Output of a DFT surrogate for real and hypothetical materials.

Crystal, Symmetry, Case, Method, Remark, Result
tetragonal Zn5CdBi, No. 123, (001) surface plane, ML-DFT-r2SCAN, -, E_ads of OOH (r2SCAN) 3.8 eV
TbZn(110) [Pm-3m]/GaO2H(100) [Pnma] contact, -, -, ML-r2SCAN+rVV10 with HSE06 band edges, this method failed a lab check; 4f levels left out, electron barrier height 0.4 eV
"a-SiBaOxNy (Si:Ba = 54:46, O:N = 50:50)", -, -, ML-r2SCAN with HSE06's shift, a learned potential made the glass; this method failed a lab check, predicted Tauc gap energy ET 3.6 eV
orthorhombic Ba3SO4Br2, No. 38, -, ML-DFT-r2SCAN, -, me* 1.3 m₀
orthorhombic La4Y3Ga8Ni2, No. 25, (100) surface plane, ML-DFT-r2SCAN, -, surface formation energy 1.1 J m⁻²
orthorhombic Pt4AgSn5, No. 63, -, ML-DFT-r2SCAN, -, G-modulus 40 GPa
a-Al0.52Hf0.34Si0.14O1.74, -, -, ML-DFT-r2SCAN, a learned potential made the glass, static k value 11
KAlF4(001) [P4/mbm] deposited on Ge(111) [Fd-3m], -, -, ML-r2SCAN+rVV10, this method failed a lab check, W_sep 0.2 J m⁻²
cubic CaRh2O4, No. 227, "V_Ca× center, Ca-rich", ML-r2SCAN+U, -, E_form 6.5 eV
monoclinic ordered TiSn0.25Si0.75, No. 11, "V_Si× center, Si-rich", ML-DFT-r2SCAN, -, E_form 2.4 eV
tetragonal Mo5Ga3, No. 140, (111) surface plane, ML-DFT-r2SCAN, -, workfunction 4.4 eV
tetragonal CdBeSiS4, No. 82, -, ML-r2SCAN and r2SCAN+rVV10, -, static dielectric constant κ 8